Predictions of a model fitted to DFT for known or invented materials (not first-principles results).

When ScGaSiO5 [P21/c, #14] is calculated with ML-DFT-HSE06, the estimated band gap Eg is 6.06 eV.

When NiRhZnAl [F-43m, #216] is calculated with ML-DFT-HSE06, the estimated band gap Eg is 0.00 eV.

We ran ML-evGW0 on chalcopyrite BeGeP2 and found that its estimated band gap Eg is 1.88 eV.

We ran ML-DFT-HSE06 on ReI2Cl2 [C2/m, #12] and found that its estimated band gap Eg is 1.69 eV.

We ran ML-GW (G0W0@HSE06) on Ca3Ni2Zn2P4 [P-3m1, #164] and found that its estimated band gap Eg is 0.22 eV.

When La6GeI9 [Cm, #8] is calculated with ML-DFT-HSE06, the estimated band gap Eg is 0.00 eV.

When Li2Y2CuHSe5 [Pmc21, #26] is calculated with ML-DD-RSH-CAM, the estimated band gap Eg is 2.27 eV.

We ran ML-DFT-HSE06 on H24Ti11GeO60 [Pm, #6] and found that its estimated band gap Eg is 3.90 eV.

When C8H20I4N2O2Pb [C2/c, #15] is calculated with ML-DFT-HSE06, the estimated band gap Eg is 2.90 eV.

We ran ML-DFT-HSE06 on ordered BaBiGa0.75Al0.25O4 [P1, #1] and found that its estimated band gap Eg is 4.02 eV.

We ran ML-DFT-HSE06 on ScGa3Cl12 [P3112, #151] and found that its estimated band gap Eg is 5.00 eV.

We ran ML-DFT-HSE06 on Y6NpO12 [R-3, #148] and found that its estimated band gap Eg is 3.86 eV.